Estimates from a network trained on simulations for materials that may not exist (not simulated directly):

We ran an ML model of a dielectric-dependent hybrid+SOC on Ba0.5Sr0.5ZrO3/LaSc0.5Y0.5O3 on KTaO3(001) (remark: this method failed a lab check) and found that its valence band step from LaSc$_{0.5}$Y$_{0.5}$O$_3$ to Ba$_{0.5}$Sr$_{0.5}$ZrO$_3$ is -0.47 eV.

We ran ML-hybrid DFT (HSE06) on N on Sn's site in ZnSnN2 in Pna21 (remark: further charges may be stable) and found that its (+/0) thermodynamic transition level above the valence band edge is 1.33 eV.

When the (001) Ca$_8$GeSn surface in P4mm is calculated with ML-r2SCAN+rVV10, the surface energy is 0.55 J/m2.

When a-Sn$_{0.62}$Ga$_{0.25}$La$_{0.13}$O$_{1.81}$ is calculated with ML-r2SCAN+rVV10 (remark: a learned potential made the glass), the formation energy is -2.05 eV/atom.

When a dilute Na solute in A15 Mo is calculated with ML-DFT (r2SCAN), the solution energy E$_{sol}$ (elemental solute reference) is 2.95 eV.

We ran ML-DFT (r2SCAN) on Ca2Au4CuGa3 in P-4m2 and found that its shear modulus is 16.9 GPa.

When C$_{16}$H$_{16}$CaO$_5$S in Cmc2$_1$ is calculated with ML-r2SCAN+rVV10, the average electron effective mass is 5.3 m0.

We ran ML-DFT (r2SCAN) on Nb$_4$Zr$_4$Tb$_2$Sr$_2$N$_9$ in C2/c and found that its bulk resistivity at room temperature is 63 uOhm cm.

When spinel Mg$_2$GeO$_4$ (110)/hexagonal InN (11$\bar{2}$0), fit 2 is calculated with ML-r2SCAN+rVV10 (remark: this method failed a lab check), the ideal work of separation is 1.81 J/m2.

We ran ML-DD-RSH-CAM on a magnesium atom occupying a scandium lattice site in InScO$_3$ in R$\bar{3}$ (remark: further charges may be stable) and found that its (0/-) thermodynamic transition level above the valence band edge is 1.73 eV.

When a neutral O vacancy in CaNiGeO4 in P4122 (O-rich) is calculated with ML-r2SCAN+U, the formation energy is 4.65 eV.

When ErKAs$_3$P$_2$O$_{10}$ in P23 is calculated with ML-hybrid DFT (HSE06) (remark: 4f levels left out), the predicted bandgap is 2.98 eV.